Machine-learning estimates, not calculations

Crystal  Functional  Remark  Work of separation W_sep [J m-2]
tetragonal BaTiO3(110) deposited on Se(10-10)  ML-estimated r2SCAN+rVV10  -  0.3
La2BiO2(101) deposited on PbF2(111)  ML-estimated r2SCAN+rVV10  this method failed a lab check: work of separation  1.2